Q: What does ML-r2SCAN give for the (10-10) surface plane of KIrOS in P-3m1, #164?
A: The ionization potential (IP) is 3.06 eV.

Q: What does ML-r2SCAN+rVV10 give for the (011) surface plane of Ca2SrSb2 in P21/c, #14?
A: The ionization potential (IP) is 3.62 eV.